# Values estimated by a neural network (not simulated directly)

interface of InAlP (In content 93.75%) with InGaAs (In content 62.5%) grown on InP(001); ML-HSE06 + SOC (remark: this method failed a lab check); VBM of In₀.₉₃₇₅Al₀.₀₆₂₅P relative to In₀.₆₂₅Ga₀.₃₇₅As -0.5 eV